Approximate values from a learned model for real and hypothetical materials (not simulated directly).

With ML-G0W0 with spin-orbit coupling, we obtain for K7Al8Sb6As2P3 (I-42m) an estimated electronic band gap of 1.90 eV.
With ML-HSE06, we obtain for CaMgAl2P2O10 (P21/c) an estimated electronic band gap of 6.96 eV.